{"compound": "Ta7CrCuC2S7", "space_group": "I4mm", "method": "ML-r²SCAN", "heat of formation [eV per atom]": -0.9}
{"compound": "Ag5TaO5", "space_group": "C2/m", "method": "ML-r²SCAN", "heat of formation [eV per atom]": -1.1}
{"compound": "Mn-Co-Au compound MnCo4Au3", "space_group": "I4/mmm, no. 139", "method": "ML-r²SCAN", "heat of formation [eV per atom]": 0.1}
{"compound": "Fr2NaMgTl2Hg2F12", "space_group": "P-43m", "method": "ML-r2SCAN+rVV10", "heat of formation [eV per atom]": -2.4}
{"compound": "Li7W5O16 (lithium tungsten oxide)", "space_group": "P-1, no. 2", "method": "ML-r2SCAN+U+rVV10", "heat of formation [eV per atom]": -2.2}
{"compound": "Nb-Cu-Pd-Al compound NbCu2Pd5Al4", "space_group": "R-3m, no. 166", "method": "ML-r²SCAN", "heat of formation [eV per atom]": -0.6}
{"compound": "AlMgCaPN4", "space_group": "Pc, no. 7", "method": "ML-r²SCAN", "heat of formation [eV per atom]": -1.3}
{"compound": "Ba6Ti3Te2O18", "space_group": "R-3m", "method": "ML-r²SCAN", "heat of formation [eV per atom]": -2.8}
{"compound": "Mn3Ga2O8 (manganese gallium oxide)", "space_group": "C2/m, no. 12", "method": "ML-HSEsol", "heat of formation [eV per atom]": -1.9}
{"compound": "SrNi10Bi6", "space_group": "Pnma", "method": "ML-r²SCAN", "heat of formation [eV per atom]": 0.0}
{"compound": "Cu2V2Sr4CN", "space_group": "Cmm2, no. 35", "method": "ML-r²SCAN", "heat of formation [eV per atom]": -0.3}
{"compound": "Na3Ba3BiAs2 (sodium barium bismuth arsenide)", "space_group": "P-62m, no. 189", "method": "ML-r2SCAN+rVV10", "heat of formation [eV per atom]": -1.0}
{"compound": "Ba5La5In8Pd2", "space_group": "Cm", "method": "ML-r²SCAN", "heat of formation [eV per atom]": -0.6}
{"compound": "KCON5", "space_group": "P2_1/c, no. 14", "method": "ML-r²SCAN", "heat of formation [eV per atom]": -0.1}
{"compound": "Sc-Re-Zn compound Sc4ReZn3", "space_group": "P4/mmm, no. 123", "method": "ML-r²SCAN", "heat of formation [eV per atom]": -0.3}
{"compound": "La-Sc-In-Pt compound La18Sc9In17Pt6", "space_group": "P3_121, no. 152", "method": "ML-r²SCAN", "heat of formation [eV per atom]": -0.8}